Machine-learning estimates for materials that may not exist (not simulated directly)

YGa2Zn in R-3m by ML-DFT-r2SCAN -> interband ε2 at 1.25 eV 34
ErSc24Pd7Pt3I in Pnma by ML-DFT-r2SCAN -> interband ε2 at 1.25 eV 27
La3Te2O2 in C2/m by ML-r2SCAN+rVV10 -> interband ε2 at 1.25 eV 2.1
La2GaNiSnSb4 in Amm2 by ML-r2SCAN+rVV10 -> interband ε2 at 1.25 eV 23
Ta3SnB2 in P63/mmc by ML-DFT-r2SCAN -> interband ε2 at 1.25 eV 25
Sb2P3N3 in R-3m by ML-DFT-r2SCAN -> interband ε2 at 1.25 eV 8
CoRh2Mn8 in Immm by ML-DFT-r2SCAN -> interband ε2 at 1.25 eV 32
ZrAl5GaRu5Rh6 in P-6m2 by ML-DFT-r2SCAN -> interband ε2 at 1.25 eV 29
HgSc4S5 in I4/m by ML-DFT-r2SCAN -> interband ε2 at 1.25 eV 10
BiSc6S3 in P21/m by ML-DFT-r2SCAN -> interband ε2 at 1.25 eV 22
Y2Sc2Cu2IrRu in Amm2 by ML-DFT-r2SCAN -> interband ε2 at 1.25 eV 27
Y2NbPt4Sn3 in P-4m2 by ML-DFT-r2SCAN -> interband ε2 at 1.25 eV 20
CrSi2Zn in P4/mmm by ML-DFT-r2SCAN -> interband ε2 at 1.25 eV 27
LaIrGe2 in Cmcm by ML-DFT-r2SCAN -> interband ε2 at 1.25 eV 19
BaNi4In2 in I4/mcm by ML-DFT-r2SCAN -> interband ε2 at 1.25 eV 23
Ti9Sn2Si2C6 in P-3m1 by ML-DFT-r2SCAN -> interband ε2 at 1.25 eV 26